Estimates, from a fitted model

Columns: ML-estimated formation energy [eV/atom]; ML-estimated bulk modulus [GPa]; ML-estimated highest phonon frequency [cm⁻¹]; ML-estimated Debye temperature Θ_D [K]; ML-estimated thermal conductivity λ [W/(m K)]
cubic Cl6Cu2Ge (Fm-3m, No. 225), -0.89 21.2 350 197 1.1
Fe2.08Ti0.92O4, -2.18 138 690 475 3.3
Zn0.372Cu0.558O2, -0.62 55 870 362 5.5
Cr3H3SSe7, -0.44 32.7 1400 226 1.4
NaNdO2, -2.97 85 450 401 3.6
Au3Ge, 0.01 125 160 146 25
hexagonal AlHf3 (P63/mmc, No. 194), -0.27 114 270 278 13
CoV2, -0.15 202 340 443 17